Machine-learning estimates, not calculations

- HfZrO4 [Pc], C on Zr's site next to F on O's site, an ordered alloy: surrogate HSE06 binding energy (positive if they attract) (C_Zr(0) + F_O(+1) → C_Zr–F_O(+1)) 0.79 eV
- hexagonal La2O3, (N_O–Ti_La) defect complex: surrogate HSE06 binding energy (positive if they attract) (between neutral defects) 2.06 eV
- θ-Al2O3, (Br_O–Li_Al) defect complex: ML-predicted HSE06 binding energy (positive if they attract) (Br_O(+1) + Li_Al(0) → Br_O–Li_Al(+1)) 2.41 eV
- HfO2 [Pca21], As on O's site next to Mg on Hf's site: ML-HSE06 binding energy (positive if they attract) (As_O(+3) + Mg_Hf(-2) → As_O–Mg_Hf(+1)) 2.49 eV
- cubic Sc2O3 [Ia-3], F on O's site next to Ti on Sc's site: estimated HSE06 binding energy (positive if they attract) (between neutral defects) 0.92 eV
- GaN, (V_Ga–Be_i) defect complex: ML-estimated HSE06 binding energy (positive if they attract) (v_Ga(-1) + Be_i(+2) → v_Ga–Be_i(+1)) 3.5 eV
- romarchite (SnO), (Hf_Sn–Na_Sn) defect complex: ML-HSE06 binding energy (positive if they attract) (Hf_Sn(0) + Na_Sn(-1) → Hf_Sn–Na_Sn(-1)) 0.02 eV
- ZnO, (Ca_Zn–V_Zn) defect complex: estimated HSE06 binding energy (positive if they attract) (Ca_Zn(0) + v_Zn(-1) → Ca_Zn–v_Zn(-1)) 0.35 eV
- GaAs, (V_Ga–Mn_i) defect complex: ML-HSE06 binding energy (positive if they attract) (Fermi level at the valence band's top) 1.7 eV
- bixbyite Y2O3, defect pair of a Mn substitutional on Y and a Hf substitutional on Y: ML-HSE06 binding energy (positive if they attract) (Hf_Y(+1) + Mn_Y(-1) → Hf_Y–Mn_Y(0)) 0.44 eV
- α-quartz SiO2, (Si_O–Na_i) defect complex: ML-predicted HSE06 binding energy (positive if they attract) (Si_O(-2) + Na_i(+1) → Si_O–Na_i(-1)) 3.07 eV
- wurtzite AlN [P63mc], N on Al's site next to interstitial H: ML-HSE06 binding energy (positive if they attract) (N_Al(0) + H_i(+1) → N_Al–H_i(+1)) 2.22 eV
- zinc-blende BN, (Ni_B–Sn_B) defect complex: ML-estimated HSE06 binding energy (positive if they attract) (Fermi level at the valence band's top) -0.35 eV
- β-Si3N4 [P6_3/m], (Si_N–Mn_i) defect complex: ML-HSE06 binding energy (positive if they attract) (Fermi level at the conduction band's bottom) 0.4 eV
- β-Ga2O3 [C2/m], As on Ga's site next to B on Ga's site: estimated HSE06 binding energy (positive if they attract) (As_Ga(+2) + B_Ga(0) → As_Ga–B_Ga(+2)) 0.31 eV
- alpha-quartz GeO2 [P3_121], (Zn_Ge–V_Ge) defect complex: ML-predicted HSE06 binding energy (positive if they attract) (Fermi level at the host's own trapped hole's level) 2.45 eV
- 4H-SiC [P6_3mc], (F_i–Fe_i) defect complex: surrogate HSE06 binding energy (positive if they attract) (Fermi level at the valence band's top) -0.05 eV
- monoclinic ZrO2, (V_Zr–V_Zr) defect complex: ML-predicted HSE06 binding energy (positive if they attract) (v_Zr(-2) + v_Zr(-1) → v_Zr–v_Zr(-3)) 1.4 eV
- tungstenite (WS2) [P6_3/mmc], (C_W–Li_W) defect complex: ML-estimated HSE06 binding energy (positive if they attract) (C_W(-1) + Li_W(-1) → C_W–Li_W(-2)) 0.95 eV
- anatase TiO2, (Sr_Ti–V_Ti) defect complex: ML-HSE06 binding energy (positive if they attract) (Fermi level at the conduction band's bottom) -0.25 eV
- ZnSe, (La_Zn–W_Zn) defect complex: ML-predicted HSE06 binding energy (positive if they attract) (La_Zn(+1) + W_Zn(-1) → La_Zn–W_Zn(0)) 0.48 eV
- c-In2O3, (Mn_In–S_O) defect complex: ML-estimated HSE06 binding energy (positive if they attract) (Fermi level at mid-gap) 0.63 eV
- Si2N2O [Cmc21], F on N's site next to O on N's site: ML-estimated HSE06 binding energy (positive if they attract) (F_N(0) + O_N(-1) → F_N–O_N(-1)) 1.53 eV
- CuAu-type InGaAs2, (Mn_Ga–Zr_In) defect complex, ordered alloy structure: ML-predicted HSE06 binding energy (positive if they attract) (between neutral defects) 0.8 eV
- zinc-blende SiGe, (O_Ge–P_Si) defect complex, ordered alloy structure: ML-HSE06 binding energy (positive if they attract) (Fermi level at mid-gap) 1.05 eV
- zinc-blende AlAs [F-43m], Te on As's site next to Zn on Al's site: ML-predicted HSE06 binding energy (positive if they attract) (Fermi level at mid-gap) 0.58 eV
- zinc-blende ZnS, (Ag_Zn–C_Zn) defect complex: ML-HSE06 binding energy (positive if they attract) (Ag_Zn(-1) + C_Zn(0) → Ag_Zn–C_Zn(-1)) 0.46 eV
- 2H-WSe2, (Br_Se–Mn_i) defect complex: ML-estimated HSE06 binding energy (positive if they attract) (Br_Se(+1) + Mn_i(0) → Br_Se–Mn_i(+1)) 0.05 eV
- Si, (C_i–Si_i) defect complex: ML-predicted HSE06 binding energy (positive if they attract) (C_i(0) + Si_i(+1) → C_i–Si_i(+1)) 3.22 eV
- 2H-MoS2 [P6_3/mmc], (Ag_Mo–H_i) defect complex: ML-HSE06 binding energy (positive if they attract) (Ag_Mo(-2) + H_i(0) → Ag_Mo–H_i(-2)) 1.39 eV
- Ge, (N_Ge–Co_i) defect complex: surrogate HSE06 binding energy (positive if they attract) (between neutral defects) 1.51 eV
- InP, (F_P–Zr_In) defect complex: estimated HSE06 binding energy (positive if they attract) (F_P(0) + Zr_In(+1) + e⁻ → F_P–Zr_In(0)) 0.59 eV